According to ML-r²SCAN with HSE06 band edges, a Hf₅Si₃/diamond (110) stack (remark: this method failed a lab check) has an electron barrier of 4.31 eV.

According to ML-r²SCAN with HSE06 band edges, Fe2B on Si(110) (remark: this method failed a lab check) has an electron barrier of 0.46 eV.

At the ML-r²SCAN with HSE06 band edges level, Mo on ZnO(10-10) (remark: this method failed a lab check) shows an electron barrier of -0.04 eV.

According to ML-r²SCAN with HSE06 band edges, a Zr₃Si₂/diamond (111) stack (remark: this method failed a lab check) has an electron barrier of 4.03 eV.

At the ML-r²SCAN with HSE06 band edges level, a TiAl/O-terminated diamond (110) stack (remark: this method failed a lab check) shows an electron barrier of 3.17 eV.

At the ML-r²SCAN with HSE06 band edges level, a Mo₂B/InP (110) stack (remark: this method failed a lab check) shows an electron barrier of 0.27 eV.

At the ML-r²SCAN with HSE06 band edges level, an Y₂C/β-Ga₂O₃ (001) stack (remark: this method failed a lab check) shows an electron barrier of -0.06 eV.

According to ML-r²SCAN with HSE06 band edges, PtAl2 on Ge(111) (remark: this method failed a lab check) has an electron barrier of 0.69 eV.

At the ML-r²SCAN with HSE06 band edges level, TaNi3 on Si(111), with segregated Al (remark: this method failed a lab check) shows an electron barrier of 0.58 eV.

According to ML-r²SCAN with HSE06 band edges, a GdSi₂/O-terminated diamond (001) stack (remark: this method failed a lab check; 4f levels left out) has an electron barrier of 3.08 eV.

According to ML-r²SCAN with HSE06 band edges, HfN on diamond(001) (remark: this method failed a lab check) has an electron barrier of 4.56 eV.

According to ML-r²SCAN with HSE06 band edges, a TaB₂/GaN (0001̄) stack (remark: this method failed a lab check) has an electron barrier of 0.92 eV.

According to ML-r²SCAN with HSE06 band edges, a ZrIr₂/diamond (001) stack (remark: this method failed a lab check) has an electron barrier of 4.13 eV.

At the ML-r²SCAN with HSE06 band edges level, a NbPt₂/AlSb (110) stack (remark: this method failed a lab check) shows an electron barrier of 0.99 eV.

At the ML-r²SCAN with HSE06 band edges level, a Be₅Au/AlGaN₂ (101̄0) stack (remark: this method failed a lab check) shows an electron barrier of 1.53 eV.

At the ML-r²SCAN with HSE06 band edges level, an YS/BeTe (001) stack (remark: this method failed a lab check) shows an electron barrier of 1.83 eV.

According to ML-r²SCAN with HSE06 band edges, ZrCu5 on 4H-SiC(000-1) (remark: this method failed a lab check) has an electron barrier of 1.72 eV.

According to ML-r²SCAN with HSE06 band edges, a Ti₂Pd/ZnO (101̄0) stack (remark: this method failed a lab check) has an electron barrier of -0.28 eV.

According to ML-r²SCAN with HSE06 band edges, Zr3Ga2 on β-Ga2O3(100) (remark: this method failed a lab check) has an electron barrier of 0.11 eV.

According to ML-r²SCAN with HSE06 band edges, a WRh₃/Si (111) stack (remark: this method failed a lab check) has an electron barrier of 0.64 eV.

At the ML-r²SCAN with HSE06 band edges level, HfOs on Si(001) (remark: this method failed a lab check) shows an electron barrier of 0.29 eV.

At the ML-r²SCAN with HSE06 band edges level, a SrSi/ZnTe (001) stack (remark: this method failed a lab check) shows an electron barrier of 0.65 eV.

At the ML-r²SCAN with HSE06 band edges level, a TiIr/ZnS (110) stack (remark: this method failed a lab check) shows an electron barrier of 1.23 eV.

According to ML-r²SCAN with HSE06 band edges, a Nb₃Ga₂/O-terminated diamond (001) stack (remark: this method failed a lab check) has an electron barrier of 3.33 eV.